{"formula": "Zr3Au2Tl2", "sg": "Cmmm, no. 65", "xc": "ML-r2SCAN", "bulk modulus [GPa]": 105}
{"formula": "PtSb3", "sg": "I-43m", "xc": "ML-r2SCAN", "G-modulus [GPa]": 39.2}
{"formula": "SnO", "sg": "Pmn21, no. 31", "case": "(010) surface", "xc": "ML-r2SCAN+rVV10", "E_vac − E_VBM [eV]": 5.18}
{"formula": "Rb4Ru2O7", "sg": "Cmce, no. 64", "xc": "ML-r2SCAN+U and HSE06", "ε_inf": 3.39}
{"formula": "CrF3", "sg": "Pnma, no. 62", "xc": "ML-r2SCAN+U", "remark": "without LO-TO splitting", "maximum zone-center phonon frequency (no LO-TO splitting) [cm⁻¹]": 661}
{"formula": "Ba16La8Zn2H3Ir4", "sg": "P4mm, no. 99", "case": "(001) surface", "xc": "ML-r2SCAN+rVV10", "work function Φ [eV]": 2.54}
{"formula": "PrMg2(110) contact on AlInP2(112) [zincblende (110)]", "xc": "ML-r2SCAN+rVV10 with HSE06 band edges", "remark": "this method failed a lab check; 4f levels left out", "electron barrier height [eV]": 0.89}
{"formula": "Ba3CoTa2O9", "sg": "P-3m1", "xc": "ML-r2SCAN", "static dielectric constant": 30.9}
{"formula": "Ba2Cu4Sb3As", "sg": "P-4m2, no. 115", "xc": "ML-r2SCAN", "ΔEf [eV per atom]": -0.55}
{"formula": "RaAg2GeS4", "sg": "I-42m, no. 121", "xc": "ML-r2SCAN", "ε∞ (r2SCAN)": 5.88}
{"formula": "W2N", "sg": "R-3m", "xc": "ML-r2SCAN", "G-modulus [GPa]": 126}
{"formula": "Y2CuAgAs4", "sg": "I4/mmm, no. 139", "case": "(110) surface", "xc": "ML-r2SCAN", "work function Φ [eV]": 4.11}